crystal; symmetry; case; method; tensile surface stress averaged over directions [N/m]
GaTaB3 (1 1 0); Cmcm; -; ML-DFT-r2SCAN; 1.7
CuNi2Nb (0 1 0); Pmmn; -; ML-DFT-r2SCAN; 2.1
Y3Zr2AgIn3; P-62m; (10-10) surface; ML-DFT-r2SCAN; 1.0
ScSF (1 0 1); Pnma; -; ML-DFT-r2SCAN; 0.8
Sn3La5 (10-11); P6_3/mcm; -; ML-DFT-r2SCAN; 0.6
YTa3O9; P21/m; (001) surface; ML-DFT-r2SCAN; -0.8
NiPrSb (1 1 0); F-43m; -; ML-DFT-r2SCAN; 1.2
RuGe2 (0 0 1); C2/m; -; ML-DFT-r2SCAN; 1.1
ordered Ta0.4Nb0.6As2 (1 0 0); Pmm2; -; ML-DFT-r2SCAN; 1.9
Ba2Si (dibarium silicide); Pnma; (1 2 1) surface; ML-DFT-r2SCAN; 0.5
Sb3Cl8 (1 0 -1); P2_1/c; -; ML-DFT-r2SCAN; 0.0
PdB4O7 (0 1 0); Cmcm; -; ML-r2SCAN+U; 1.7
AgCu2ScS4; I-42m; (101) surface; ML-r2SCAN+rVV10; 0.1
Na6U6Al9Fe2Ge6; Cmcm; (001) surface; ML-DFT-r2SCAN; 0.6
ZnS (zinc(II) sulfide); F-43m; (1 1 0) surface; ML-DFT-r2SCAN; 0.3
Mo2(SeO4)3; R-3; (0001) surface; ML-r2SCAN+U; 0.0